According to ML-r2SCAN+rVV10, cesium calcium antimonide (CsCa4Sb3) (P4/mmm) has an estimated energy band gap of 1.47 eV.

According to ML-r²SCAN, Ba3Ni9Pd4Si6Sn4 (P3m1) has an estimated energy band gap of 0.00 eV.